formula  symmetry  method  remark  result
orthorhombic CaSc3Al8(101) surface  Pnma, No. 62  ML-r2SCAN+rVV10  -  work function φ 3.7 eV
ZnGa2O4(110) with a MgGeAs2(110) overlayer  -  ML-r2SCAN+rVV10  this method failed a lab check  work of interfacial separation 1.5 J/m²
trigonal Nd2Sb2O7Cl2  P-3m1, No. 164  ML-hybrid DFT (HSE06)  4f levels left out  estimated bandgap energy 3.4 eV
CuTe(001) with a Mo5Si3(110) overlayer  -  ML-r2SCAN+rVV10  this method failed a lab check  work of interfacial separation 1.5 J/m²
Im-3m Nb(110) on I4/mcm Ba3TiS5(001)  -  ML-r2SCAN+rVV10 with HSE06 band edges  this method failed a lab check  ΦBn 0.3 eV
monoclinic KYP4S12  P21, No. 4  ML-DFT (r2SCAN)  -  K0 18 GPa
amorphous SiO2/HfO2 gate stack with 50% Gd–50% Sm oxide dipole layer  -  ML-DFT (r2SCAN)  a learned potential made the glass; this method failed a lab check; the HfO2 is largely crystalline  Vth shift -0.48 V
Pnma Co2Si(001) on P63mc MgTe(11-20)  -  ML-r2SCAN+rVV10 with HSE06 band edges  this method failed a lab check  ΦBn 1.4 eV
cubic WN2 (tungsten dinitride)  Fm-3m, No. 225  ML-DFT (r2SCAN)  -  static dielectric constant 34
amorphous La48Si38Ti14 oxide  -  ML-DFT (r2SCAN)  a learned potential made the glass  energy of formation -3.4 eV atom⁻¹
B51Co24Ti15Ni10 glass  -  ML-DFT (r2SCAN)  a learned potential made the glass  formation energy E_f -0.3 eV atom⁻¹
trigonal Li3Ca2VSnSe7  P3221, No. 154  ML-r2SCAN+rVV10  -  CBM effective mass 2.7 m_0
PbTiO3/LaAl0.25Sc0.75O3 heterojunction, pseudomorphic on CaZr0.75Ti0.25O3(001)  -  an ML model of a dielectric-dependent hybrid + spin-orbit coupling  this method failed a lab check  electron barrier from PbTiO3 into LaAl0.25Sc0.75O3 2.9 eV
orthorhombic PO2  Pnma, No. 62  ML-r2SCAN+rVV10  -  K0 44 GPa
orthorhombic BaBeCd2B4O10  Pmn21, No. 31  ML-DFT (r2SCAN)  -  high-frequency dielectric constant ε∞ (r2SCAN) 3.2
hexagonal ThMg2  P63/mmc, No. 194  ML-DFT (r2SCAN)  -  bulk resistivity at room temperature 94 micro-ohm cm
NiSi2(111)–monolayer BiOBr interface  -  ML-r2SCAN+rVV10  -  unrelaxed work of separation W_sep 0.3 J/m²
monoclinic Hg2Ni3O8  C2/m, No. 12  ML-r2SCAN+U  -  K0 151 GPa
monoclinic Ag3Mg2AsO6(40-1) surface  C2/m, No. 12  ML-DFT (r2SCAN)  -  ionization energy 5.3 eV
C2/c CaGa4O7(110) on P-3m1 Pd3P2S8(0001)  -  ML-r2SCAN+rVV10  this method failed a lab check  work of interfacial separation 0.3 J/m²
C8H20Cl2CoP4O4  P-1  ML-r2SCAN+rVV10  -  formation enthalpy -0.5 eV atom⁻¹
monoclinic Mg3Nb2O8  C2/m, No. 12  ML-hybrid DFT (HSE06)  -  estimated bandgap energy 5.9 eV
CaZn2P2(0001) with a Cu(100) overlayer  -  ML-r2SCAN+rVV10  this method failed a lab check  work of interfacial separation 1.7 J/m²
cubic Ba3S4  I-43d, No. 220  ML-DFT (r2SCAN)  -  estimated bandgap energy 2.0 eV